A fitted model's guesses for materials that may not exist (not simulated directly):

crystal & functional & remark & work of separation [J/m²] \\
\hline
rhenium(0001)/zinc metatitanate (0001) (ilmenite structure) interface & ML-r2SCAN+rVV10 & this method failed a lab check & 1.29 \\
Co(0001) on MgWO4(010) (wolframite structure) & ML-r2SCAN+rVV10 & this method failed a lab check & 0.84 \\
sodium(110)/zinc tungstate (010) (wolframite structure) interface & ML-r2SCAN+rVV10 & this method failed a lab check & 0.86 \\
titanium aluminide (101)/vanadium monoboride (101) (CrB structure) interface & ML-r2SCAN+rVV10 & this method failed a lab check & 4.20 \\
osmium(0001)/calcium molybdate (001) (scheelite structure) interface & ML-r2SCAN+rVV10 & this method failed a lab check & 1.00 \\
indium(101)/TiAl-terminated Ti$_3$AlN(001) (antiperovskite structure) interface & ML-r2SCAN+rVV10 & this method failed a lab check & 2.01 \\
tin(100)/zirconium silicate (101) (zircon structure) interface & ML-r2SCAN+rVV10 & this method failed a lab check & 0.75 \\
Mg(0001) on KBr(110) (rock salt structure) & ML-r2SCAN+rVV10 & this method failed a lab check & 0.26 \\
chromium(110)/rhodium silicide (001) (FeSi structure) interface & ML-r2SCAN+rVV10 & this method failed a lab check & 3.82 \\
Pt$_3$Sn(111)/lanthanum hexaboride (111) (calcium hexaboride structure) interface & ML-r2SCAN+rVV10 & this method failed a lab check & 2.24 \\
lanthanum(111)/germanium dioxide (110) (rutile structure) interface & ML-r2SCAN+rVV10 & this method failed a lab check & 3.22 \\
Cu(111) on MoSi-ended Mo5Si3(110) (W5Si3 structure) & ML-r2SCAN+rVV10 & this method failed a lab check & 3.62 \\